Estimates only: a machine-learned model predicted what each named method would give, and no value below is a calculation or measurement. Some random noise has been added.

For the bulk-to-interface transfer energy (dopant energy at the best interface site minus that in the semiconductor) of the Te_Si substitutional defect at the Si(001) face beneath a layer of YCu5 (relaxed from COD 2106139) (remark: an idealized interface), ML-r2SCAN yields -1.7 eV.
The dopant segregation energy (positive if the dopant prefers the semiconductor interior to every interface site) that ML-r2SCAN assigns to C substituting for Ge at the plane of contact between Gd5Si3 and Ge(111) (remark: an idealized interface) is -1.7 eV.
Result for an interstitial Hf atom at the interface between Y and Si(110) (remark: an idealized interface), ML-r2SCAN level, energy of segregation (dopant at the optimal interface site minus dopant in the semiconductor): about -4.0 eV.
For reference, the ML-r2SCAN interfacial segregation energy (energy at the preferred interface site, taking the semiconductor interior as zero) for Te substituting for Si at the interface that Si(110) forms with PtSn4 (remark: an idealized interface) is -2.3 eV.
The ML-r2SCAN result for the segregation energy per atom (most stable interface position minus a position inside the semiconductor) of Li at an interstitial site at an interface site in the amorphous Al2Hf2O7/Si(001) stack (remark: an idealized interface; a learned potential made the glass) is -2.0 eV.
